# Surrogate-model predictions for known or invented materials (not calculations)

compound & theory & remark & predicted Tauc gap [eV] \\
\hline
melt-quenched amorphous Te-Hf-Zr-O (cation ratio Te:Hf:Zr = 73:16:11) & ML-r2SCAN with HSE06's shift & a learned potential made the glass; this method failed a lab check & 3.69 \\
melt-quenched amorphous ZrPON (32.6 at.% Zr, 1.7 at.% P, 57.8 at.% O and 7.9 at.% N) & ML-r2SCAN with HSE06's shift & a learned potential made the glass; this method failed a lab check & 3.97 \\
a-Ta-Zr-Ge (33 at.% Zr and 25 at.% Ge, balance Ta) & ML-r2SCAN with HSE06's shift & a learned potential made the glass; this method failed a lab check & 2.80 \\
melt-quenched amorphous Se-Sb-S (41 at.% Sb and 13 at.% S, balance Se) & ML-r2SCAN with HSE06's shift & a learned potential made the glass; this method failed a lab check & 1.43 \\
melt-quenched amorphous yttrium scandium tantalum oxide (Sc/(Y+Sc+Ta) = 0.32, Ta/(Y+Sc+Ta) = 0.08) & ML-r2SCAN with HSE06's shift & a learned potential made the glass; this method failed a lab check & 5.21 \\
melt-quenched amorphous yttrium hafnium oxide (Hf/(Y+Hf) = 0.49) & ML-r2SCAN with HSE06's shift & a learned potential made the glass; this method failed a lab check & 5.49 \\
melt-quenched amorphous Sb-S-Se-Na (36 at.% S, 17 at.% Se and 8 at.% Na, balance Sb) & ML-r2SCAN with HSE06's shift & a learned potential made the glass; this method failed a lab check & 1.61 \\
melt-quenched amorphous Se-Te-W (34 at.% Te and 16 at.% W, balance Se) & ML-r2SCAN with HSE06's shift & a learned potential made the glass; this method failed a lab check & 1.08 \\